formula	symmetry	theory	largest longitudinal d [pC/N]
LaBi3Sc4O12	No. 9	ML-r²SCAN	39.8